Machine-learning estimates, not calculations

| formula | functional | remark | result |
|---|---|---|---|
| rock salt-structured strontium oxide (110) with a ruthenium aluminide (110) overlayer | surrogate r²SCAN+rVV10 | this method failed a lab check: a work of adhesion's change between two substrates | interfacial cleavage energy 1.46 J/m^2 |
| molybdenum monocarbide (10-10) with a niobium monoboride (111) overlayer | surrogate r²SCAN+rVV10 | - | work of separation (WoS) 5.09 J/m^2 |
| P4/mbm Nb3B2(100) on Fd-3m YNi2(100) | surrogate r²SCAN+rVV10 | - | work of separation (WoS) 4.24 J/m^2 |
| C2/c Cu6Sn5(110) on F-43m AlAs(100) | surrogate r²SCAN+rVV10 | this method failed a lab check: work of separation | work of separation (WoS) 1.56 J/m^2 |
| barium selenide (100) with a magnesium tantalate (100) overlayer | surrogate r²SCAN+rVV10 | - | work of separation (WoS) 0.71 J/m^2 |
| LaZn(110) with a Ta5B6(010) overlayer | surrogate r²SCAN+rVV10 | - | work of separation (WoS) 3.34 J/m^2 |
| Pna21 CdP2(100) on Pnma CaTiO3(010) | surrogate r²SCAN+rVV10 | - | work of separation (WoS) 0.81 J/m^2 |
| IrGe4(0001) with an iron carbide (010) overlayer | surrogate r²SCAN+rVV10 | - | work of separation (WoS) 3.32 J/m^2 |